Machine-learning estimates, not calculations

YVO4 (100) (zircon structure) covered by Ir (111); surrogate r²SCAN+rVV10 (remark: this method failed a lab check: a work of adhesion's change between two substrates); W_sep 0.99 J m⁻²
Pnma PtSi(011) on P4/mmm K2PtCl4(201); surrogate r²SCAN+rVV10 (remark: this method failed a lab check: work of separation); W_sep 0.47 J m⁻²
Si (100) (Fd-3m) on a MoS2 (0001) (P63/mmc) substrate; surrogate r²SCAN+rVV10; W_sep 0.68 J m⁻²
YB6 (111) (calcium hexaboride structure) covered by Ir (111); surrogate r²SCAN+rVV10 (remark: this method has passed no lab check, and failed one on pairs that react); W_sep 3.53 J m⁻²
AgBr (111) (Fm-3m) on a GaAs (111)B (F-43m) substrate; surrogate r²SCAN+rVV10; W_sep 0.98 J m⁻²
Pd2Si (11−21) (Fe2P structure) covered by Pt3Sn (111); surrogate r²SCAN+rVV10 (remark: this method has passed no lab check, and failed one on pairs that react); W_sep 3.02 J m⁻²
VB (010) (Cmcm) on an OsSi (100) (P213) substrate; surrogate r²SCAN+rVV10 (remark: this method failed a lab check: work of separation); W_sep 5.25 J m⁻²
P-6m2 LiPd(10-11) on R-3m PtCoO2(0001); surrogate r²SCAN+rVV10; W_sep 4.27 J m⁻²
Hf3Si2 (100) (P4/mbm) on a RuAl (111) (Pm-3m) substrate; surrogate r²SCAN+rVV10; W_sep 5.3 J m⁻²
Pd3S (110) (Cmcm) on a PdCu3 (110) (Pm-3m) substrate; surrogate r²SCAN+rVV10; W_sep 3.33 J m⁻²
Fm-3m Ag(111) on R-3m CsICl2(01-12); surrogate r²SCAN+rVV10 (remark: this method failed a lab check: work of separation); W_sep 0.4 J m⁻²
HfRu (110) (Pm-3m) on a TiC (100) (Fm-3m) substrate; surrogate r²SCAN+rVV10; W_sep 3.38 J m⁻²
Mn5Ge3 (10-10) (P63/mcm) on a TaAs (001) (I41md) substrate; surrogate r²SCAN+rVV10; W_sep 3.75 J m⁻²
Pd2B (010) (Pnnm) on a Cu3AsS4 (010) (Pmn21) substrate; surrogate r²SCAN+rVV10 (remark: this method failed a lab check: work of separation); W_sep 1.37 J m⁻²
B-terminated MgB2 (10−14) (aluminium diboride structure) covered by Pd (111); surrogate r²SCAN+rVV10 (remark: this method has passed no lab check, and failed one on pairs that react); W_sep 3.65 J m⁻²
ZrN (100) (Fm-3m) on a XeIF7 (001) (I4/m) substrate; surrogate r²SCAN+rVV10 (remark: this method failed a lab check: work of separation); W_sep 1.33 J m⁻²
TbMg (110) (Pm-3m) on a GaN (110) (F-43m) substrate; surrogate r²SCAN+rVV10 (remark: this method failed a lab check: work of separation); W_sep 2.7 J m⁻²
Pm-3m Ni3Si(100) on R-3m NaLuS2(10-14); surrogate r²SCAN+rVV10 (remark: this method failed a lab check: work of separation); W_sep 1.86 J m⁻²
CaCl2 (110) (Pnnm) on a Sr3BiN (110) (Pm-3m) substrate; surrogate r²SCAN+rVV10; W_sep 0.37 J m⁻²
PtSn2 (111) (Fm-3m) on a ZnSe (111)A (F-43m) substrate; surrogate r²SCAN+rVV10 (remark: this method failed a lab check: work of separation); W_sep 0.87 J m⁻²
Ni2B (101) (I4/mcm) on a Be (10-10) (P63/mmc) substrate; surrogate r²SCAN+rVV10; W_sep 4.28 J m⁻²
TiAl3 (101) (I4/mmm) on a CaH2 (100) (Pnma) substrate; surrogate r²SCAN+rVV10 (remark: this method failed a lab check: work of separation); W_sep 1.67 J m⁻²
P-6m2 WC(11-20) on Pm-3m ScAl3(100); surrogate r²SCAN+rVV10; W_sep 3.58 J m⁻²
Sr2Ru3O10 (10-1) (C2/m) on a TiAl3 (001) (I4/mmm) substrate; surrogate r²SCAN+rVV10; W_sep 5.12 J m⁻²
Cu (110) (Fm-3m) on a LaSeF (0001) (P63/mmc) substrate; surrogate r²SCAN+rVV10 (remark: this method failed a lab check: work of separation); W_sep 1.02 J m⁻²
ZrO2 (101) (tetragonal zirconia structure) covered by Sr (111); surrogate r²SCAN+rVV10 (remark: this method failed a lab check: a work of adhesion's change between two substrates); W_sep 0.94 J m⁻²
HfZrO4 (101) (P-1) [baddeleyite (-101)] on a MgF2 (100) (P42/mnm) substrate; surrogate r²SCAN+rVV10; W_sep 1.13 J m⁻²
ScN (001) (rock salt structure) covered by Pd (001); surrogate r²SCAN+rVV10 (remark: this method failed its lab check); W_sep 2.07 J m⁻²
LaZn (110) (Pm-3m) on a Nb3Ge (100) (Pm-3n) substrate; surrogate r²SCAN+rVV10; W_sep 2.71 J m⁻²
TbHg (100) (Pm-3m) on a Bi2Ti4O11 (100) (C2/c) substrate; surrogate r²SCAN+rVV10 (remark: this method failed a lab check: work of separation); W_sep 2.73 J m⁻²
P63/mmc Hf(0001) on P3121 B2O3(01-11); surrogate r²SCAN+rVV10 (remark: this method failed a lab check: work of separation); W_sep 1.2 J m⁻²
ZrRu (100) (Pm-3m) on an YB2 (10-11) (P6/mmm) substrate; surrogate r²SCAN+rVV10; W_sep 3.88 J m⁻²